* Hf2O(PO4)2 [C2/m]: ML-DD-RSH-CAM with spin-orbit coupling estimated band gap Eg 9.04 eV